Machine-learning estimates, not calculations

| Crystal | Functional | Remark | Work of separation [J/m²] |
|---|---|---|---|
| hexagonal Sr (10-11)/orthorhombic Sr<sub>2</sub>Sn (001) interface | surrogate r2SCAN+rVV10 | this method failed a lab check: work of separation | 0.74 |
| R-3m RbYS2(10-14) on R-3m KPrS2(10-14) | surrogate r2SCAN+rVV10 | - | 0.97 |
| In(101) on Ta2O5(100) (B-type pentoxide structure) | surrogate r2SCAN+rVV10 | this method failed a lab check: a work of adhesion's change between two substrates | 0.54 |
| P6422 TaSi2(10-10) on Pnma YF3(111) | surrogate r2SCAN+rVV10 | this method failed a lab check: work of separation | 1.3 |
| trigonal Hf<sub>2</sub>N<sub>2</sub>S (0001)/zircon-type TbVO<sub>4</sub> (100) interface | surrogate r2SCAN+rVV10 | - | 1.25 |
| P6222 NbSi2(0001) on Im-3m Li(110) | surrogate r2SCAN+rVV10 | - | 1.93 |
| cubic CoAl (110)/monoclinic ScTaO<sub>4</sub> (010) interface | surrogate r2SCAN+rVV10 | this method failed a lab check: work of separation | 0.94 |
| fcc Au (111)/cubic Fe (110) interface | surrogate r2SCAN+rVV10 | - | 3.23 |
| cubic KBr (110)/MoSi2-type OsAl<sub>2</sub> (001) interface | surrogate r2SCAN+rVV10 | - | 0.41 |
| monoclinic Co<sub>2</sub>Al<sub>9</sub> (001)/trigonal BaMg<sub>2</sub>As<sub>2</sub> (10-11) interface | surrogate r2SCAN+rVV10 | this method failed a lab check: work of separation | 1.07 |
| trigonal Ti<sub>3</sub>O (0001)/cubic CdSe (111)A interface | surrogate r2SCAN+rVV10 | this method failed a lab check: work of separation | 2.49 |
| cubic ScPt<sub>3</sub> (110)/tetragonal BaSrTi<sub>2</sub>O<sub>6</sub> (100) [perovskite (110)] interface | surrogate r2SCAN+rVV10 | this method failed a lab check: work of separation | 1.73 |
| hexagonal AgCoO<sub>2</sub> (0001)/cubic SrCl<sub>2</sub> (110) interface | surrogate r2SCAN+rVV10 | - | 0.69 |
| orthorhombic LaScO<sub>3</sub> (001)/cubic CuI (110) interface | surrogate r2SCAN+rVV10 | - | 1.04 |
| tetragonal YSi<sub>2</sub> (101)/hexagonal Zr (10-10) interface | surrogate r2SCAN+rVV10 | - | 3.43 |
| tetragonal CuAu (101)/hexagonal Mg (0001) interface | surrogate r2SCAN+rVV10 | - | 2.34 |